Formula & Space group & Method & Young's modulus [GPa] \\
\hline
CuCoRhAl intermetallic & P4/nmm, no. 129 & ML-DFT (r2SCAN) & 215 \\
La3AuIn2 & P-3m1 & ML-DFT (r2SCAN) & 40.8 \\
aluminum tantalum oxide Al₂TaO₅ & R3̄m, no. 166 & ML-DFT (r2SCAN) & 222 \\
Ca₅Zn₈SnPt₇ intermetallic & P1̄, no. 2 & ML-DFT (r2SCAN) & 81 \\
YPt3Au4 & Immm & ML-DFT (r2SCAN) & 110 \\
Zn2Ge3S8 & P31c & ML-r²SCAN+U & 52 \\
YZnCu₂ intermetallic & P6₃/mmc, no. 194 & ML-DFT (r2SCAN) & 94 \\
cerium titanium oxide Ce₃TiO₈ & Pm3̄m, no. 221 & ML-DFT (r2SCAN) & 206 \\
titanium iron ruthenium oxide Ti₂Fe₃RuO₁₂ & P3̄, no. 147 & ML-r²SCAN+U+rVV10 & 236 \\
SnZnBAs2O9 & P-1 & ML-DFT (r2SCAN) & 101 \\
Sr₂LaPd₇Ba₂ intermetallic & R3̄m, no. 166 & ML-DFT (r2SCAN) & 57 \\
BaPtAg intermetallic & Pnma, no. 62 & ML-r²SCAN+rVV10 & 60 \\